Rough figures, taken from calculations and perturbed at random

At the approximate HSE06 hybrid DFT level, a pair made of O-site N and Hf-site Mg in monoclinic hafnium(IV) oxide shows a binding energy (positive if they attract) (Fermi level at mid-gap) of -0.76 eV.
At the approximate HSE06 hybrid DFT level, a pair made of an interstitial H atom and Hf-site Y in hafnon (hafnium(IV) silicate) shows a binding energy (positive if they attract) (Y_Hf(-1) + H_i(-1) → Y_Hf–H_i(-2)) of -0.38 eV.
At the approximate HSE06 hybrid DFT level, a pair made of Ga-site Ca and Ga-site Al in β-gallium sesquioxide (C2/m) shows a binding energy (positive if they attract) (Al_Ga(0) + Ca_Ga(-1) → Al_Ga–Ca_Ga(-1)) of 0.08 eV.
At the approximate HSE06 hybrid DFT level, Ca on Ga's site next to Sn on Ga's site in wurtzite GaN (P63mc) shows a binding energy (positive if they attract) (Ca_Ga(0) + Sn_Ga(+1) → Ca_Ga–Sn_Ga(+1)) of 0.36 eV.
According to approximate HSE06 hybrid DFT, Ga on Sn's site next to N on O's site in α-SnO (P4/nmm) has a binding energy (positive if they attract) (Ga_Sn(-1) + N_O(-1) → Ga_Sn–N_O(-2)) of -0.19 eV.
At the approximate HSE06 hybrid DFT level, a pair made of Si-site Ge and Si-site Be in 4H-carborundum shows a binding energy (positive if they attract) (Be_Si(-2) + Ge_Si(0) → Be_Si–Ge_Si(-2)) of -0.85 eV.